Predictions of a model fitted to DFT for possibly hypothetical materials

[ML-r2SCAN+rVV10] Cu(001) on VC(110) (rock salt structure) (remark: this method failed a lab check): interface separation energy = 3.65 J/m²
[ML-r2SCAN+rVV10] Pd(001) on Ta2Si(112) (CuAl2 structure) (remark: this method failed a lab check): interface separation energy = 5.00 J/m²
[ML-r2SCAN+rVV10] Cu₃Au(111) coating on rock salt-structured NaCl(001) (remark: this method failed a lab check): interface separation energy = 0.40 J/m²
[ML-r2SCAN+rVV10] Sc(0001) on Y2SiO5(001) (X2 oxyorthosilicate structure) (remark: this method failed a lab check): interface separation energy = 1.72 J/m²
[ML-r2SCAN+rVV10] Pb(111) coating on SiO₂(100) (rutile type) (remark: this method failed a lab check): interface separation energy = 0.26 J/m²
[ML-r2SCAN+rVV10] Tl(0001) coating on B-ended aluminium diboride-structured ScB₂(0001) (remark: this method failed a lab check): interface separation energy = 2.05 J/m²
[ML-r2SCAN+rVV10] Pt(111) coating on fluorite-structured CoSi₂(111) (remark: this method failed a lab check): interface separation energy = 4.25 J/m²
[ML-r2SCAN+rVV10] CuZn(110) on TiO2(100) (rutile structure) (remark: this method failed a lab check): interface separation energy = 0.62 J/m²
[ML-r2SCAN+rVV10] Au(001) coating on rock salt-structured VC(110) (remark: this method failed a lab check): interface separation energy = 2.74 J/m²
[ML-r2SCAN+rVV10] Al(111) coating on β-YF3-structured YF₃(111) (remark: this method failed a lab check): interface separation energy = 0.50 J/m²
[ML-r2SCAN+rVV10] K(110) coating on M′-fergusonite-structured YTaO₄(010) (remark: this method failed a lab check): interface separation energy = 0.39 J/m²
[ML-r2SCAN+rVV10] In(101) coating on thortveitite-structured Sc₂Si₂O₇(111) (remark: this method failed a lab check): interface separation energy = 0.43 J/m²